# Surrogate-model predictions for materials that may not exist (not first-principles results)

ML-r2SCAN+rVV10 run on Amm2 BaTiO3(010) on Aem2 Ta3S2(010) (remark: this method failed a lab check) finished: interface separation energy = 0.5 J/m2